Estimated by a model fitted to DFT

| Crystal | Method | Remark | Result |
|---|---|---|---|
| Fd-3m YIr2(111) on R-3m Ti8C5(0001) | ML-estimated r2SCAN+rVV10 | - | work of separation per unit area 4.1 J/m2 |
| orthorhombic HfTe$_5$(010) deposited on tetragonal TiAl$_3$(101) | ML-estimated r2SCAN+rVV10 | - | work of separation per unit area 1.14 J/m2 |
| cubic Ba$_3$SnO(100) deposited on orthorhombic Li$_2$PdO$_2$(001) | ML-estimated r2SCAN+rVV10 | this method failed a lab check: work of separation | work of separation per unit area 1.42 J/m2 |
| hexagonal Ni$_3$N(0001) deposited on orthorhombic ScGe$_2$(021) | ML-estimated r2SCAN+rVV10 | - | work of separation per unit area 3.57 J/m2 |
| I4/mmm Y2BiO2(001) on Pm-3m TaIr3(111) | ML-estimated r2SCAN+rVV10 | - | work of separation per unit area 3.08 J/m2 |
| tetragonal ZrO$_2$(001) deposited on monoclinic NdS$_2$(010) | ML-estimated r2SCAN+rVV10 | - | work of separation per unit area 0.94 J/m2 |
| Pb₂ZrTiO₆(100) [perovskite (110)] with a LiCoO₂(101̄4) overlayer | ML-estimated r2SCAN+rVV10 | - | work of separation per unit area 0.99 J/m2 |
| fcc Rh(111) deposited on orthorhombic BaI$_2$(100) | ML-estimated r2SCAN+rVV10 | this method failed a lab check: work of separation | work of separation per unit area 0.9 J/m2 |
| hexagonal NbN(10$\bar{1}$1) deposited on tetragonal TaP(001) | ML-estimated r2SCAN+rVV10 | - | work of separation per unit area 4.01 J/m2 |
| cubic ScPtSb(110) deposited on cubic MgSe$_2$(110) | ML-estimated r2SCAN+rVV10 | - | work of separation per unit area 1.77 J/m2 |
| orthorhombic ZnSb(100) deposited on cubic ZnS(110) | ML-estimated r2SCAN+rVV10 | - | work of separation per unit area 0.31 J/m2 |
| bcc W(100) deposited on orthorhombic BaPdS$_2$(010) | ML-estimated r2SCAN+rVV10 | this method failed a lab check: work of separation | work of separation per unit area 2.3 J/m2 |
| hexagonal NiSb(10$\bar{1}$1) deposited on rhombohedral Y$_2$C(0001) | ML-estimated r2SCAN+rVV10 | - | work of separation per unit area 2.67 J/m2 |
| cubic NaBr(110) deposited on hexagonal InGaO$_3$(11$\bar{2}$0) | ML-estimated r2SCAN+rVV10 | - | work of separation per unit area 0.75 J/m2 |
| 1T-PdTe$_2$(0001) deposited on cubic TmAu(110) | ML-estimated r2SCAN+rVV10 | - | work of separation per unit area 1.98 J/m2 |
| fcc Pd(100) deposited on hexagonal La(0001) | ML-estimated r2SCAN+rVV10 | - | work of separation per unit area 4.28 J/m2 |
| cubic HfN(100) deposited on thortveitite-type In$_2$Si$_2$O$_7$(010) | ML-estimated r2SCAN+rVV10 | this method failed a lab check: work of separation | work of separation per unit area 2.81 J/m2 |
| tetragonal SrTiN$_2$(001) deposited on cubic ZrOS(100) | ML-estimated r2SCAN+rVV10 | - | work of separation per unit area 2.07 J/m2 |
| cubic RhSi(110) deposited on cubic Li$_2$S(110) | ML-estimated r2SCAN+rVV10 | this method failed a lab check: work of separation | work of separation per unit area 0.8 J/m2 |
| cubic ScPt$_3$(100) deposited on cubic Ca(100) | ML-estimated r2SCAN+rVV10 | - | work of separation per unit area 3.43 J/m2 |
| tetragonal ZrSiSe(001) deposited on hexagonal C(0001) | ML-estimated r2SCAN+rVV10 | - | work of separation per unit area 0.34 J/m2 |
| cubic LiZn(111) deposited on hexagonal NdGa$_2$(10$\bar{1}$1) | ML-estimated r2SCAN+rVV10 | - | work of separation per unit area 1.57 J/m2 |
| tetragonal Nb$_3$Si$_2$(111) deposited on orthorhombic CaAg(001) | ML-estimated r2SCAN+rVV10 | - | work of separation per unit area 2.04 J/m2 |
| rhombohedral CaCN$_2$(11$\bar{2}$0) deposited on tetragonal CsAgO(110) | ML-estimated r2SCAN+rVV10 | - | work of separation per unit area 0.75 J/m2 |
| β-WP$_2$(010) deposited on orthorhombic IrGe(001) | ML-estimated r2SCAN+rVV10 | - | work of separation per unit area 2.12 J/m2 |
| Cd(0001)–Ta-terminated TaN(0001) (tungsten carbide type) interface | ML-estimated r2SCAN+rVV10 | this method has passed no lab check, and failed one on pairs that react | interface separation energy 3.07 J/m2 |
| cubic ScPt$_3$(100) deposited on cubic Ir$_3$Ge$_7$(100) | ML-estimated r2SCAN+rVV10 | - | work of separation per unit area 3.34 J/m2 |
| P213 CoSi(100) on Fm-3m YSb(100) | ML-estimated r2SCAN+rVV10 | - | work of separation per unit area 2.26 J/m2 |
| orthorhombic MoO$_3$(100) deposited on orthorhombic LaGaO$_3$(100) | ML-estimated r2SCAN+rVV10 | - | work of separation per unit area 0.66 J/m2 |
| tetragonal TaMoN(001) deposited on tetragonal Zr$_3$GeO$_8$(001) | ML-estimated r2SCAN+rVV10 | this method failed a lab check: work of separation | work of separation per unit area 2.11 J/m2 |
| I4/mcm Ta2Si(112) on P-3m1 SrMg2Bi2(10-11) | ML-estimated r2SCAN+rVV10 | this method failed a lab check: work of separation | work of separation per unit area 1.76 J/m2 |
| cubic RhSi(111) deposited on body-centered tetragonal In(101) | ML-estimated r2SCAN+rVV10 | - | work of separation per unit area 2.53 J/m2 |